| Crystal | Space group | Method | Interband ε2 (1.25 eV) |
|---|---|---|---|
| Cu2Ir3Rh3Au4 | Immm | ML-r2SCAN | 55.3 |
| Sc4C2Cl5 | I4/m | ML-r2SCAN | 0.583 |
| NiZn10Nb2 | Fmmm | ML-r2SCAN | 30.3 |
| Au2GaAl8 | P6_3/mmc | ML-r2SCAN | 58.3 |
| P6Sb5Te | C2/m | ML-r2SCAN+rVV10 | 48.5 |
| Ti5SbBi2 | I4/mcm | ML-r2SCAN | 27.5 |
| YIr3P2 | C2/m | ML-r2SCAN | 20.2 |
| Mg2Ni5ZnB2 | P4/mbm | ML-r2SCAN | 27.4 |